Learned estimates of DFT results (not first-principles results):

compound; space group; functional; zero point energy [meV/atom]
CaSc2B2; Fddd; ML-r2SCAN; 57